Calculated results with some random noise added

approximate HSE06 predicts that the Si_Hf-Sr_Hf pair in monoclinic HfO2 (remark: the host may rearrange around Si_Hf–Sr_Hf(+1); a lower state of Si_Hf–Sr_Hf(+1) may be missing; the host may rearrange around Si_Hf–Sr_Hf(0)) has a +1/0 charge-state transition energy above the VBM of 1.06 eV.

approximate HSE06 predicts that the nearest-neighbour configuration of the Al_Si substitutional defect and the H interstitial in 4H-SiC (P63mc) has a reaction energy gain for Al_Si(-1) + H_i(-1) → Al_Si–H_i(-2) of -0.55 eV.

approximate HSE06 predicts that Ta substituting for Zr with Sr at a site normally held by Zr as its nearest neighbour in monoclinic ZrO2 (remark: the host may rearrange around Sr_Zr–Ta_Zr(+1); the host may rearrange around Sr_Zr(0)) has a binding energy associated with Sr_Zr(0) + Ta_Zr(+1) → Sr_Zr–Ta_Zr(+1) of -0.02 eV.